Compound & Symmetry & Functional & Largest atomic magnetic moment [μB] \\
\hline
MoSr$_{2}$O$_{4}$ & Pccn & ML-r2SCAN+U & 0.96 \\